Q: What does ML-r2SCAN give for Sc$_3$Bi on top of HfO$_2$ (remark: a learned potential made the glass)?
A: The unrelaxed work of adhesion is 3.13 J m-2.

Task: estimate the ML-HSE06 result for the (131) surface of Mg15ZnSe8S8 in Fmm2 (from the bulk band edges).
Answer: ionization potential 6.76 eV

Task: estimate the ML-r²SCANh result for O$_{40}$S$_7$Sn$_8$Te in C2.
Answer: formation enthalpy -1.51 eV atom⁻¹

Task: estimate the ML-r²SCAN with HSE06 band edges result for a germanium self-interstitial in As$_2$GeZn in I$\bar{4}$2d (defect formation energy minimized over growth conditions) (remark: further charges may be stable).
Answer: formation energy for E$_F$ in the middle of the band gap 3.47 eV

Q: What does ML-PBE0 give for HgCd2O2Cl2 in C2/m?
A: The static ε$_r$ is 9.6.

Q: What does an ML model of a dielectric-dependent hybrid with spin–orbit coupling give for BaSnO3/Ca0.5Pb0.5ZrO3 on SrTiO3(001) (remark: this method failed a lab check)?
A: The valence band offset (BaSnO$_3$ relative to Ca$_{0.5}$Pb$_{0.5}$ZrO$_3$) is -1.86 eV.

Q: What does ML-r2SCAN give for PdTa on top of HfO$_2$, interfacial oxygen 7 nm⁻² (remark: a learned potential made the glass)?
A: The unrelaxed work of adhesion is 3.19 J m-2.

Task: estimate the ML-r²SCAN+rVV10 result for F$_5$HSn in C2/c.
Answer: average electron effective mass 0.72 m_e

Task: estimate the ML model of a dielectric-dependent hybrid with spin–orbit coupling result for β-Al$_x$In$_{1-x}$GaO$_3$ (x = 0.75)/β-AlGaO$_3$, (001) orientation, at the in-plane lattice constant of β-Al$_{0.75}$Ga$_{1.25}$O$_3$ (remark: this method failed a lab check).
Answer: conduction band offset (β-AlGaO$_3$ relative to β-Al$_{0.75}$In$_{0.25}$GaO$_3$) 0.55 eV

Q: What does ML-r2SCAN give for AcMg10ReMo6O33 in P312?
A: The average electron effective mass is 16.0 m_e.

Task: estimate the ML-r²SCAN+rVV10 result for Se$_5$Sn$_2$Y$_2$ in P$\bar{3}$m1.
Answer: formation enthalpy -1.35 eV atom⁻¹

Task: estimate the ML-r²SCAN+rVV10 result for SSe$_5$Sr$_6$ in C2/m.
Answer: average electron effective mass 0.39 m_e

Task: estimate the ML-r2SCAN result for B$_3$Mn$_3$Ti(001) surface in Cmcm.
Answer: work function Φ 4.17 eV

Task: estimate the ML-r2SCAN result for Co$_3$Fe$_2$Mo(101) surface in P2/m.
Answer: energy of adsorption of NH$_3$ (r²SCAN meta-GGA) -1.09 eV

Task: estimate the ML-HSE06 with spin–orbit coupling result for In$_{0.125}$Al$_{0.0625}$Ga$_{0.8125}$As/In$_{0.25}$Al$_{0.1875}$Ga$_{0.5625}$As$_{0.875}$Sb$_{0.125}$, (001) orientation, at the in-plane lattice constant of InP (remark: this method failed a lab check).
Answer: conduction band offset (In$_{0.25}$Al$_{0.1875}$Ga$_{0.5625}$As$_{0.875}$Sb$_{0.125}$ relative to In$_{0.125}$Al$_{0.0625}$Ga$_{0.8125}$As) 0.11 eV

Task: estimate the ML-r²SCAN+rVV10 result for In$_2$LiRu(100) surface in Fm$\bar{3}$m.
Answer: work function Φ 3.52 eV

Task: estimate the ML-r²SCAN+rVV10 result for the tetragonal Nb$_5$Te$_4$(110)/cubic BAs(110) interface (remark: this method failed a lab check).
Answer: separation work 0.69 J m-2

Q: What does ML-r2SCAN give for Ga in hcp Co at 600 K?
A: The grain boundary segregation free energy is -0.17 eV.

Task: estimate the ML-HSE06 with spin–orbit coupling result for Al$_x$Ga$_{1-x}$P (x = 0.6875)/Si, (001) orientation, at the in-plane lattice constant of GaAs (remark: this method failed a lab check).
Answer: conduction band offset (Si relative to Al$_{0.6875}$Ga$_{0.3125}$P) -0.39 eV

Q: What does ML-r²SCAN+rVV10 give for La6GeAs3C2 in P1?
A: The formation enthalpy is -1.09 eV atom⁻¹.

Q: What does ML-r²SCAN+rVV10 give for AuCs$_3$La$_2$S$_4$ in P$\bar{4}$2m?
A: The effective mass of holes is 1.13 m_e.

Task: estimate the ML-HSE06 result for Bi$_3$CoNi$_2$OS$_2$ in Amm2.
Answer: predicted energy band gap 0.00 eV

Q: What does ML-r²SCAN, quasi-harmonic to first order give for NaCaYCdF8 in I-4m2?
A: The direction-averaged linear expansion coefficient α$_L$(300 K) computed with the r2SCAN functional is 18.7 10⁻⁶/K.

Task: estimate the ML-HSE06 result for AuNp$_8$Pu$_2$S$_{23}$Ta in P$\bar{1}$.
Answer: predicted energy band gap 0.79 eV